A fitted model's guesses for materials that may not exist (not first-principles results):

## amorphous Ba57Sr36Si7 oxide
ML-r2SCAN results
remark: a learned potential made the glass
static relative permittivity: 16

## amorphous Ti48Nb27La25 oxide
ML-r2SCAN results
remark: a learned potential made the glass
static relative permittivity: 27